Machine-learning estimates, not calculations

diamond cubic Si, copper interstitial adjacent to a silicon interstitial; ML-estimated hybrid DFT (HSE06); complex binding energy (Cu_i^{+} + Si_i^{+} -> (Cu_i–Si_i)^{2+}, energy released on pairing): 0.35 eV